Formula, Space group, Theory, Hole mass [m_e]
cubic Ga₂₇As₂₆P, "F-43m, cubic", ML-DFT-r2SCAN, 0.37